According to ML-r2SCAN+rVV10, 88.3SiO2–7.8B2O3–3.9In2O3 glass (mol%) (remark: a learned potential made the glass) has a tensile modulus of 57 GPa.
According to ML-r2SCAN+rVV10, Na(110) on CoSi2(110) (fluorite structure) (remark: this method failed a lab check) has an ideal work of separation of 1.57 J/m2.
At the ML-r²SCAN level, KBaI3 (130) (Cmcm, orthorhombic) shows an ionization potential (IP) of 5.82 eV.
At the ML-r²SCAN level, Sn4Ge3S (P-3m1) shows a free-carrier plasma frequency of 0.85 eV.